Surrogate-model predictions for known or invented materials.

Formula; Space group; System; Functional; Remark; Transition level below conduction band (0/-1) [eV]
AlSr2GeP; P21/m; Co-for-Ge substitution; ML-r2SCAN+rVV10 with HSE06 band edges; further charges may be stable; 0.26
Ta2Mg4O9; P63/m; W-for-Ta substitution; ML-DD-RSH-CAM; further charges may be stable; 1.61